# Neural-network predictions for possibly hypothetical materials (not simulated directly)

Formula	Symmetry	System	Functional	Work function φ [eV]
Lu7Tc7Ag2Ir3O36	P4mm	(001) surface	ML-DFT-r2SCAN	5.16
tetragonal hafnium disilicide (112)	No. 141	-	ML-DFT-r2SCAN	4.34
tetragonal F₄KPd₄Se₂ (001)	No. 111	-	ML-DFT-r2SCAN	4.06
tetragonal FeIr₄ (001)	No. 87	-	ML-r2SCAN+rVV10	5.11
tetragonal Co₂Si₂Zr (001)	No. 139	-	ML-DFT-r2SCAN	3.39
trigonal HfLaO (022̄1)	No. 143	-	ML-DFT-r2SCAN	2.78
tetragonal PdSn₂ (110)	No. 140	-	ML-DFT-r2SCAN	4.37
tetragonal Fe₇Ge (110)	No. 139	-	ML-DFT-r2SCAN	4.31
Sc17ZrSe36	R-3m	(10-14) surface	ML-DFT-r2SCAN	5.79
TiMoCo2Ge2	Pmn21	(010) surface	ML-r2SCAN+rVV10	4.36
orthorhombic Er₃S₂Tl (001)	No. 71	-	ML-r2SCAN+rVV10	3.22
orthorhombic FePo₂PrY (001)	No. 62	-	ML-DFT-r2SCAN	3.29